Surrogate-model predictions

{"compound": "α-quartz SiO2", "space_group": "P3221", "system": "interstitial C next to interstitial K", "method": "surrogate HSE06", "remark": "shallow levels aren't counted", "(+/2+) charge transition level above the VBM [eV]": 2.3}
{"compound": "ZnSe", "space_group": "F-43m", "system": "Ga migration by the interstitial mechanism, zinc-blende, charge +1", "method": "surrogate r2SCAN", "migration barrier [eV]": 0.99}
{"compound": "GeO2", "space_group": "P3_121", "system": "P_i diffusion, α-quartz, triply positive", "method": "ML-r2SCAN", "migration barrier [eV]": 1.52}
{"compound": "monoclinic HfO2", "space_group": "P2_1/c", "system": "N_O–Na_Hf pair", "method": "ML-estimated HSE06", "pair binding energy (positive = bound) for N_O (q = +4) + Na_Hf (q = -1) ⇌ (N_O-Na_Hf) (q = +3) [eV]": 3.33}
{"compound": "periclase (MgO)", "system": "Li_Mg–Ni_i pair", "method": "ML-estimated HSE06", "remark": "shallow levels aren't counted", "(0/+) charge transition level above the VBM [eV]": 2.78}
{"compound": "ZnO", "space_group": "P63mc", "system": "S migration by the interstitial mechanism, wurtzite, charge +4", "method": "ML-estimated r2SCAN", "migration barrier [eV]": 1.68}
{"compound": "cubic In2O3", "system": "C_O–In_i pair", "method": "estimated HSE06", "remark": "shallow levels aren't counted", "(+/2+) charge transition level above the VBM [eV]": 2.05}
{"compound": "molybdenite (MoS2)", "space_group": "P6_3/mmc", "system": "Mg_Mo–S_Mo pair", "method": "ML-predicted HSE06", "pair binding energy (positive = bound) for Mg_Mo (q = -1) + S_Mo (q = 0) ⇌ (Mg_Mo-S_Mo) (q = -1) [eV]": 0.95}
{"compound": "GaAs", "space_group": "F-43m", "system": "O migration by the vacancy mechanism, zinc-blende, on As's site, paired with a vacancy of As, charge +2", "method": "estimated r2SCAN", "migration barrier [eV]": 2.48}
{"compound": "cubic AsB", "system": "Hf_B–Si_B pair", "method": "ML-predicted HSE06", "remark": "shallow levels aren't counted", "(+/2+) charge transition level above the VBM [eV]": 1.69}
{"compound": "tetragonal rutile O2Sn", "system": "N_O–Ni_i pair", "method": "surrogate HSE06", "remark": "shallow levels aren't counted", "(0/+) charge transition level above the VBM [eV]": 2.55}
{"compound": "CaF2", "space_group": "Fm-3m", "system": "Ca-vacancy-assisted migration of Ca-site As, fluorite-type, singly positive", "method": "estimated HSE06", "migration barrier [eV]": 2.34}
{"compound": "zincblende Si0.5Ge0.5", "space_group": "F-43m", "system": "B_Si–Li_i pair, chemically ordered alloy", "method": "estimated HSE06", "pair binding energy (positive = bound) for Fermi energy at mid-gap [eV]": 0.36}
{"compound": "Al2O3", "space_group": "R-3c", "system": "O-vacancy-assisted migration of O-site Se, corundum, net charge 0", "method": "estimated HSE06", "migration barrier [eV]": 5.05}
{"compound": "Cu2O", "space_group": "Pn-3m", "system": "Si on Cu's site next to Ti on Cu's site", "method": "ML-estimated HSE06", "remark": "shallow levels aren't counted", "(0/+) charge transition level above the VBM [eV]": 1.22}
{"compound": "CuAu-I ordered In0.5Ga0.5As", "system": "Re_Ga–V_As pair, chemically ordered alloy", "method": "estimated HSE06", "pair binding energy (positive = bound) for Re_Ga (q = 0) + V_As (q = +1) ⇌ (Re_Ga-V_As) (q = +1) [eV]": 0.46}
{"compound": "Se2W", "space_group": "P6_3/mmc", "system": "As_i diffusion, bulk 2H, triply positive", "method": "surrogate HSE06", "migration barrier [eV]": 1.54}
{"compound": "ordered Hf0.5Zr0.5O2", "space_group": "Pc", "system": "As_O–Lu_Zr pair, chemically ordered alloy", "method": "estimated HSE06", "pair binding energy (positive = bound) for neutral defects [eV]": 2.3}
{"compound": "diamond cubic Si", "space_group": "Fd-3m", "system": "Be_i–Fe_i pair", "method": "ML-HSE06", "pair binding energy (positive = bound) for neutral defects [eV]": 0.63}
{"compound": "beta-Ga2O3", "system": "Fe_Ga–W_Ga pair", "method": "estimated HSE06", "pair binding energy (positive = bound) for Fe_Ga (q = 0) + W_Ga (q = +1) ⇌ (Fe_Ga-W_Ga) (q = +1) [eV]": -0.01}
{"compound": "C", "space_group": "Fd-3m", "system": "Mg_C–Cr_i pair", "method": "ML-predicted HSE06", "pair binding energy (positive = bound) for neutral defects [eV]": 7.06}
{"compound": "β-N4Si3", "space_group": "P6_3/m", "system": "Ga_Si–C_i pair", "method": "ML-HSE06", "remark": "shallow levels aren't counted", "(2−/−) charge transition level above the VBM [eV]": 4.25}
{"compound": "4H-CSi", "system": "Sc_Si–W_C pair", "method": "ML-estimated HSE06", "pair binding energy (positive = bound) for Sc_Si (q = -1) + W_C (q = +1) ⇌ (Sc_Si-W_C) (q = 0) [eV]": 1.13}
{"compound": "CdTe", "space_group": "F-43m", "system": "W_i diffusion, zinc-blende, net charge +6", "method": "surrogate r2SCAN", "migration barrier [eV]": 1.88}
{"compound": "wurtzite BeO", "system": "O_Be–Zn_Be pair", "method": "surrogate HSE06", "remark": "shallow levels aren't counted", "(5−/4−) charge transition level below the CBM [eV]": 0.12}
{"compound": "FOY", "space_group": "R-3m", "system": "Ti_i diffusion, rhombohedral, net charge +4", "method": "ML-r2SCAN", "migration barrier [eV]": 2.18}
{"compound": "diamond-cubic Ge", "system": "Be_Ge–V_Ge pair", "method": "ML-estimated HSE06", "pair binding energy (positive = bound) for Be_Ge (q = -2) + V_Ge (q = 0) + 2 h⁺ ⇌ (Be_Ge-V_Ge) (q = 0) [eV]": 0.85}
{"compound": "monoclinic ZrO2", "space_group": "P21/c", "system": "Sn on Zr's site next to Y on Zr's site", "method": "surrogate HSE06", "pair binding energy (positive = bound) for neutral defects [eV]": 0.29}
{"compound": "N2OSi2", "space_group": "Cmc2_1", "system": "pair made of a F-for-O substitution and vanadium in an interstitial position", "method": "estimated HSE06", "pair binding energy (positive = bound) for Fermi energy at the conduction band edge [eV]": 0.17}
{"compound": "GaInO4Zn", "space_group": "P2/m", "system": "V_Zn–O_i pair, chemically ordered alloy", "method": "ML-HSE06", "pair binding energy (positive = bound) for V_Zn (q = -1) + O_i (q = 0) ⇌ (V_Zn-O_i) (q = -1) [eV]": 1.63}
{"compound": "hexagonal La2O3", "space_group": "P-3m1", "system": "Al_La–Cl_O pair", "method": "ML-predicted HSE06", "remark": "shallow levels aren't counted", "(0/+) charge transition level above the VBM [eV]": 4.85}
{"compound": "HfSiO4", "space_group": "I41/amd", "system": "K on Hf's site next to Ni on Si's site", "method": "ML-estimated HSE06", "pair binding energy (positive = bound) for K_Hf (q = 0) + Ni_Si (q = 0) ⇌ (K_Hf-Ni_Si) (q = 0) [eV]": 1.38}